Estimated by a model fitted to DFT

We ran estimated HSE06 on one Na atom in an interstitial position as a nearest neighbour of the F-on-O substitution in monoclinic HfO2 [P21/c] (remark: shallow levels aren't counted) and found that its (-1/-2) level measured from the valence band maximum is 5.63 eV. We ran estimated HSE06 on substitutional W on the Al sublattice beside an As_N substitution in wurtzite AlN (remark: shallow levels aren't counted) and found that its +1/0 level relative to the VBM is 3.85 eV. We ran estimated HSE06 on a complex of rhenium at an aluminum site and a carbon atom at an interstitial site in θ-Al2O3 (remark: shallow levels aren't counted) and found that its +3/+2 charge-state transition energy above the VBM is 1 eV. We ran ML-predicted HSE06 on C on the Si sublattice in the first coordination shell of the N interstitial in α-quartz SiO2 (remark: shallow levels aren't counted) and found that its ε(0/-1) referenced to the valence band edge is 4 eV. When a F interstitial next to a Mn interstitial in beta-SiC is calculated with ML-predicted HSE06 (remark: shallow levels aren't counted), the (+2/+1) level measured from the valence band maximum is 0.51 eV. When substitutional In on the Zr site and Ni at an interstitial site side by side in monoclinic ZrO2 is calculated with surrogate HSE06 (remark: shallow levels aren't counted), the transition level above valence band (-2/-3) is 5.18 eV. We ran ML-HSE06 on one Be atom in place of a host Si atom paired with Sn at a site normally held by Si at nearest-neighbour distance in β-Si3N4 (remark: shallow levels aren't counted) and found that its position of the -1/-2 level above the VBM is 1.57 eV. When Ga on Zr's site next to interstitial Mn in HfZrO4 [Pc] (an ordered alloy) is calculated with ML-predicted HSE06 (remark: shallow levels aren't counted), the ε(+1/0) − E_V is 3.07 eV. When the first-neighbour pair formed by the Cl_O substitutional defect and substitutional Ni on the Ga site in β-Ga2O3 is calculated with ML-predicted HSE06 (remark: shallow levels aren't counted), the (+2/+1) level measured from the valence band maximum is 0.55 eV. We ran ML-HSE06 on Na on Mo's site next to Re on Mo's site in bulk 2H-MoS2 (remark: shallow levels aren't counted) and found that its transition level above valence band (0/-1) is 0.26 eV. We ran ML-predicted HSE06 on Na at an interstitial site paired with Be occupying one W site at nearest-neighbour distance in 2H-WSe2 (remark: shallow levels aren't counted) and found that its -2/-3 thermodynamic level (from VBM) is 1.04 eV. We ran surrogate HSE06 on Sn on Ga's site next to interstitial Na in wurtzite GaN [P63mc] (remark: shallow levels aren't counted) and found that its position of the +2/0 level above the VBM is 3.08 eV. When a complex of a Te atom occupying a P site and an In_i interstitial in zinc-blende InP is calculated with estimated HSE06 (remark: shallow levels aren't counted), the transition level above valence band (+4/+2) is 0.2 eV. We ran ML-estimated HSE06 on Sn occupying one C site as a nearest neighbour of Si at a site normally held by C in C [Fd-3m] (remark: shallow levels aren't counted) and found that its +2/+1 level relative to the VBM is 0.2 eV.